These calculated values have been blurred a little, so none is exact.

For MoTeS/WSe2 bilayer (remark: this method failed a lab check: barrier for holes), the valence band discontinuity ΔE_v (positive if higher in the bottom layer) at the approximate r2SCAN+rVV10 with HSE06 band edges level of theory is about 1.0 eV.
The entry for B_{i} diffusion in cubic silicon carbide (SiC) (F-43m, 3C, singly positive) (remark: The lowest form's or the saddle's largest moves, in the smaller cell and then in HSE06, add up to over 0.8 Å, so HSE06's value is less sure) records the approximate DFT (r2SCAN) 3D migration energy barrier E_m as about 1.8 eV.
Q: What is the approximate r2SCAN+rVV10 work of separation without relaxation for ML WSe2 supported on Pb(111)? A: 0.05 J/m².
Evaluating the pair binding energy (energy cost of separating the pair) for neutral pair from neutral constituents for Al_{Hf}–Si_{Hf} in o-hafnium oxide (Pca2_1) with approximate hybrid DFT (HSE06) gives 0.79 eV.
Within the approximate r2SCAN+rVV10 with HSE06 band edges approximation, the conduction band discontinuity ΔE_c (positive if higher in the film) for P43212 Y2Ge2O7(100) on Pnma SrY2O4(100) takes the value -2.25 eV.
At the approximate hybrid DFT (HSE06) level, the pair binding energy (energy cost of separating the pair) for C_{O}^••• + Sr_{Hf}′′ -> (C_{O}–Sr_{Hf})^• for C_{O}–Sr_{Hf} in monoclinic hafnium oxide (P2_1/c) (remark: the host may rearrange around C_O–Sr_Hf(+1)) is 1.89 eV.
Question: For NiSi2 on Ga2AsP(110) (remark: this method failed a lab check: a barrier's change between two contacts on one III–V crystal; this method failed a lab check: a barrier's change between two nitrides or other such compounds on Si or Ge), what is the E_c − E_F at the interface in approximate r2SCAN with HSE06 band edges? Answer: 1.9 eV.
If you need the pair binding energy (energy cost of separating the pair) for C_{N}′ + V_{Al}′′ -> (C_{N}–V_{Al})′′′ for C_{N}–V_{Al} in wurtzite aluminum nitride (P6_3mc) (remark: C_N–v_Al can rearrange into a lower defect; v_Al can rearrange into a lower defect), approximate PBE0 gives about -0.04 eV.
The short answer is that the approximate r2SCAN (Ansatz, on a learned potential's structure, mesh ang: 32) segregation energy per defect for a Σ9(114) W grain boundary with O segregated to interstitial position 1 in a supercell of 2 GB unit cells is -2.59 eV.
Note that the approximate hybrid DFT (HSE06) migration energy barrier E_m parallel to the (0 0 1) plane for Sn_{i} diffusion in tetragonal germanium dioxide (GeO2) (P4_2/mnm, rutile, doubly positive) (remark: r2SCAN's barrier changed by -0.31 eV from the smaller supercell to the larger, so it may not be converged in the cell's size; In r2SCAN, at the highest saddle, a mostly filled level lies 0.25 eV above the host's conduction edge, so with that method's gap the defect may not hold this charge there) is about 3.41 eV.
For a system consisting of Al_{Hf}–Ga_{Hf} in monoclinic ordered Hf0.5Zr0.5O2 (Pc, ordered mixed crystal) (remark: some electrons of Al_Hf–Ga_Hf(-4) may be the host's own; Al_Hf–Ga_Hf(-4) may not be converged), the approximate hybrid DFT (HSE06) metastable E_CBM - E(3-/4-) is 0.9 eV.
In this work, the partition energy E_part (in In0.25Ga0.75As − in GaAs) for Ge substituting for Ga or In at the In0.25Ga0.75As/GaAs(001) interface (areal density 1.56 × 10¹⁴ cm⁻²) at the approximate DFT (r2SCAN) level is -0.1 eV.
The entry for C_{Al}–O_{i} in α-alumina (R-3c) (remark: the host may rearrange around C_Al–O_i(+3)) records the approximate DFT (r2SCAN) E(3+/2+) - E_VBM as about 0.0 eV.
